non-crystalline Si0.83Al0.17O0.38N1.02 by ML-r2SCAN (remark: a learned potential made the glass) -> static dielectric constant 8
non-crystalline Al2O3/Ta2O5-doped HfO2 (9.4 mol% Al2O3 and 7.6 mol% Ta2O5) by ML-r2SCAN (remark: a learned potential made the glass) -> static dielectric constant 18
non-crystalline Ta2O5-Bi2O3-TiO2 (19.8 mol% TiO2 and 18 mol% Bi2O3, balance Ta2O5) by ML-r2SCAN (remark: a learned potential made the glass) -> static dielectric constant 22
non-crystalline ZrO2-Ta2O5-Y2O3-Al2O3 (25 mol% Ta2O5, 10 mol% Y2O3 and 7.9 mol% Al2O3, balance ZrO2) by ML-r2SCAN (remark: a learned potential made the glass) -> static dielectric constant 20
non-crystalline Ga2O3-Nb2O5 (29 mol% Nb2O5, balance Ga2O3) by ML-r2SCAN (remark: a learned potential made the glass) -> static dielectric constant 14
non-crystalline Se43As28Ge16P13 by ML-r2SCAN (remark: a learned potential made the glass) -> static dielectric constant 12
non-crystalline ZrO2-SnO2-Nb2O5 (35.1 mol% SnO2 and 17 mol% Nb2O5, balance ZrO2) by ML-r2SCAN (remark: a learned potential made the glass) -> static dielectric constant 20
non-crystalline Si0.29C0.42H0.29 (1.916 g/cm3) by ML-r2SCAN (remark: a learned potential made the glass) -> static dielectric constant 6.5
non-crystalline WO3-doped TiO2 (10 mol% WO3) by ML-r2SCAN (remark: a learned potential made the glass) -> static dielectric constant 29
non-crystalline Ta2O5-Y2O3-HfO2 (36.2 mol% Y2O3 and 9.5 mol% HfO2, balance Ta2O5) by ML-r2SCAN (remark: a learned potential made the glass) -> static dielectric constant 19
amorphous Y84B11Mo5 oxide by ML-r2SCAN (remark: a learned potential made the glass) -> static dielectric constant 18
non-crystalline B2O3-SiO2-CaO-La2O3 (34.3 mol% B2O3, 18.6 mol% CaO and 8.6 mol% La2O3, balance SiO2) by ML-r2SCAN (remark: a learned potential made the glass) -> static dielectric constant 7.4
amorphous W66Ge34 oxide by ML-r2SCAN (remark: a learned potential made the glass) -> static dielectric constant 9
non-crystalline Al87H8Si5 (2.146 g/cm3) by ML-r2SCAN (remark: a learned potential made the glass) -> static dielectric constant 15
non-crystalline Ta2O5-La2O3-Y2O3 (18 mol% La2O3 and 17 mol% Y2O3, balance Ta2O5) by ML-r2SCAN (remark: a learned potential made the glass) -> static dielectric constant 20
non-crystalline Al2O3-GeO2 (48.1 mol% Al2O3, balance GeO2) by ML-r2SCAN (remark: a learned potential made the glass) -> static dielectric constant 9
amorphous Ge27As33Ga8S32 by ML-r2SCAN (remark: a learned potential made the glass) -> static dielectric constant 16
non-crystalline Al2O3-Y2O3-Ta2O5 (31 mol% Y2O3 and 7 mol% Ta2O5, balance Al2O3) by ML-r2SCAN (remark: a learned potential made the glass) -> static dielectric constant 13
AlOxNy glass (N/(N+O) = 0.64) by ML-r2SCAN (remark: a learned potential made the glass) -> static dielectric constant 10
non-crystalline La2O3-doped HfO2 (2 mol% La2O3) by ML-r2SCAN (remark: a learned potential made the glass) -> static dielectric constant 19
non-crystalline ZrO2-TiO2-Al2O3-HfO2 (27.9 mol% TiO2, 21.2 mol% HfO2 and 11.7 mol% Al2O3, balance ZrO2) by ML-r2SCAN (remark: a learned potential made the glass) -> static dielectric constant 20
non-crystalline Se59Al36Y5 by ML-r2SCAN (remark: a learned potential made the glass) -> static dielectric constant 10
amorphous Al78Te10Bi8Si4 oxide by ML-r2SCAN (remark: a learned potential made the glass) -> static dielectric constant 10
amorphous La43Hf35Al22 oxide by ML-r2SCAN (remark: a learned potential made the glass) -> static dielectric constant 20
non-crystalline SiO2/Al2O3-doped MgO (17.7 mol% SiO2 and 4.2 mol% Al2O3) by ML-r2SCAN (remark: a learned potential made the glass) -> static dielectric constant 9
non-crystalline ZrO2-TiO2-Bi2O3 (28.4 mol% TiO2 and 13.6 mol% Bi2O3, balance ZrO2) by ML-r2SCAN (remark: a learned potential made the glass) -> static dielectric constant 26
non-crystalline Ta2O5-HfO2-B2O3 (46.2 mol% HfO2 and 3.8 mol% B2O3, balance Ta2O5) by ML-r2SCAN (remark: a learned potential made the glass) -> static dielectric constant 17
non-crystalline Sn39Se34S27 by ML-r2SCAN (remark: a learned potential made the glass) -> static dielectric constant 26
non-crystalline Se53Ge20Ga16Sb11 by ML-r2SCAN (remark: a learned potential made the glass) -> static dielectric constant 19
amorphous In69Ni18Al13 oxide by ML-r2SCAN (remark: a learned potential made the glass) -> static dielectric constant 15
non-crystalline TiO2/Ta2O5-doped ZrO2 (16.1 mol% TiO2 and 7.5 mol% Ta2O5) by ML-r2SCAN (remark: a learned potential made the glass) -> static dielectric constant 24
non-crystalline S34As33Ge33 by ML-r2SCAN (remark: a learned potential made the glass) -> static dielectric constant 15